Machine-learning estimates, not calculations

| Crystal | Symmetry | System | Theory | Migration barrier [eV] |
|---|---|---|---|---|
| SiC | F-43m | As migration by the vacancy mechanism, 3C, on C's site, paired with a vacancy of C, charge +2 | ML-estimated HSE06 hybrid DFT | 6.24 |
| Mo | Im-3m | vacancy-assisted diffusion of substitutional hydrogen on molybdenum sites, bcc | ML-r2SCAN meta-GGA | 0.94 |
| GaAs | F-43m | vacancy-assisted diffusion of substitutional iodine on arsenic sites, zinc-blende, q=+3 | ML-predicted r2SCAN meta-GGA | 2.61 |
| TiO2 | P42/mnm | Mn migration by the vacancy mechanism, rutile, on Ti's site, paired with a vacancy of Ti, charge -3 | ML-estimated HSE06 hybrid DFT | 2.1 |
| Al2O3 | R-3c | vacancy-assisted diffusion of substitutional selenium on oxygen sites, corundum, q=0 | ML-HSE06 hybrid DFT | 4.86 |
| ZnSe | F-43m | As_i migration, zinc-blende, q=-1 | surrogate HSE06 hybrid DFT | 0.74 |
| CdTe | F-43m | Hf migration by the vacancy mechanism, zinc-blende, on Cd's site, paired with a vacancy of Cd, charge 0 | surrogate HSE06 hybrid DFT | 1.36 |
| Al5Y3O12 | Ia-3d | Pd_i migration, garnet, q=+2 | ML-r2SCAN meta-GGA | 0.9 |
| Si2N2O | Cmc2_1 | C_i migration, orthorhombic, q=+4 | surrogate r2SCAN meta-GGA | 1.86 |
| CaF2 | Fm-3m | vacancy-assisted diffusion of substitutional zirconium on calcium sites, fluorite-type, q=0 | ML-HSE06 hybrid DFT | 2.75 |
| HfO2 | P2_1/c | I_i migration, monoclinic, q=-1 | surrogate r2SCAN meta-GGA | 1.91 |
| TaN | P-6m2 | vacancy-assisted diffusion of substitutional palladium on nitrogen sites, WC-type | ML-r2SCAN meta-GGA | 4.69 |